CdGa2Hg3Au2S8 [I-42m] by ML-DFT (r2SCAN) -> formation energy -0.40 eV per atom
Ru (0001)/NaF (001) interface by ML-r2SCAN+rVV10 (remark: this method failed a lab check) -> work of separation 0.44 J/m²
HfZr2C3 [Immm], (130) surface by ML-DFT (r2SCAN) -> work function 4.09 eV
amorphous Ge23Se67Te10 by ML-r2SCAN with HSE06's shift (remark: a learned potential made the glass; this method failed a lab check) -> predicted Tauc gap 1.52 eV